Machine-learning estimates for known or invented materials (not calculations):

With ML-DFT (r2SCAN), we obtain for the (101) facet of triclinic Ba2NbO(VO4)2F (space group P1, No. 1) an E_surf of 0.55 J/m².

With ML-DFT (r2SCAN), we obtain for a TiY gate electrode on a-Al2O3, with 4.5 interfacial O atoms per nm² (remark: a learned potential made the glass) a work of separation with slabs frozen at the interface geometry of 3.30 J/m².

With ML-r²SCAN+rVV10, we obtain for single-layer MoSSe (Se side down) in contact with Nb2CS2 an unrelaxed interfacial cleavage energy of 0.36 J/m².

Calculations on a trigonal Ta2C (0001)/L10 MnPt (001) junction, fit 3 with ML-r²SCAN+rVV10 (remark: this method failed a lab check) yield a work of separation (WoS) of 5.18 J/m².

Calculations on the (130) facet of orthorhombic tantalum platinum selenide (TaPtSe5) (space group Cmcm, No. 63) with ML-r²SCAN+rVV10 yield an E_surf of 0.28 J/m².

Calculations on orthorhombic niobium nitride (Nb9N10) (space group Cmmm, No. 65) with ML-DFT (r2SCAN) yield a G of 176 GPa.

With ML-RPBE, we obtain for the (10-12) facet of hexagonal francium lithium arsenide (FrLiAs) (space group P63/mmc, No. 194) a RPBE ΔE_ads(*O) of -0.43 eV.

With ML-hybrid DFT (HSE06), we obtain for a tellurium vacancy defect in triclinic RbRe3Te4Cl2 (space group P-1, No. 2) (remark: further charges may be stable) a (+1/0) CTL above the VBM of 0.41 eV.

Calculations on a crystalline CuIr gate electrode on a-SiO2 with ML-DFT (r2SCAN) (remark: a learned potential made the glass) yield a work of separation with slabs frozen at the interface geometry of 0.53 J/m².

With ML-r²SCAN+rVV10, we obtain for a hexagonal BeO (11-20)/orthorhombic Ba5Sb4 (100) junction (remark: this method failed a lab check) a work of separation (WoS) of 0.50 J/m².

Calculations on a neutral scandium vacancy defect in tetragonal scandium oxide bromide (space group P4/nmm, No. 129) (under scandium-rich conditions) with ML-r²SCAN+rVV10 yield a defect formation energy of 12.92 eV.

Calculations on the (010) surface of Pt3CTe (space group P21/c) with ML-r²SCAN+rVV10 yield a workfunction of 4.77 eV.

Calculations on triclinic Zn2Te2O7 (space group P1, No. 1) with ML-r²SCAN+U yield a G of 37.7 GPa.

Calculations on tetragonal Hf-Pt-Cu compound HfPt4Cu3 (space group I4/mmm, No. 139) with ML-DFT (r2SCAN) yield a Drude plasma energy ħΩ_p of 4.41 eV.

Calculations on a nickel atom occupying an aluminum lattice site in trigonal Al3Ga2B3P8 (space group P3, No. 143) (optimal growth conditions for forming the defect) with ML-r²SCAN with HSE06 band edges (remark: further charges may be stable) yield a formation energy for EF in the middle of the band gap of 1.54 eV.

With ML-DFT (r2SCAN), we obtain for crystalline BaW on amorphous HfO2 (remark: a learned potential made the glass; this method failed a lab check) a Φm,eff of 3.29 eV.